Estimates from a network trained on simulations for possibly hypothetical materials (not first-principles results):

AgSbSiO5 in No. 52 by ML-DFT-r2SCAN => static dielectric constant 9